Estimates, from a fitted model

Each compound, then its ML-estimated band gap [eV]
BaCaSiS4: 4.07
Cu₂Sn₀.₄₈B₀.₅₂S₃: 1.50
Na0.63K0.37Ag2PS4: 2.87
Ba₀.₇₆Co₀.₂₄GeN₂: 2.16
ZnMo₀.₁₂W₀.₈₈O₄: 3.47
CaF₃K: 10.86
YbNaTe2O6: 3.17
Sr2AgF7: 2.73